| crystal | space group | theory | electronic contribution to the dielectric constant |
|---|---|---|---|
| BaZrRh2O6 | C2/c | ML-r2SCANh | 5.2 |